These calculated values have been blurred a little, so none is exact

compound; symmetry; system; functional; remark; result
monoclinic HfO₂; P2₁/c, no. 14; complex of substitutional lanthanum on the hafnium site and substitutional yttrium on the hafnium site; approximate HSE06; "the host may rearrange around La_Hf–Y_Hf(+1); a lower state of La_Hf–Y_Hf(+1) may be missing; the host may rearrange around La_Hf–Y_Hf(0)"; transition level above valence band (+1/0) 0.47 eV
α-Al₂O₃; -; complex of substitutional carbon on the aluminum site and an aluminum-site vacancy; approximate HSE06; -; transition level above valence band (+3/+2) 0.64 eV
HfZrO4; Pc; N on O's site next to a vacancy of O, an ordered alloy; approximate HSE06; a level of N_O–v_O may be missing; transition level above valence band (0/-1) 3.75 eV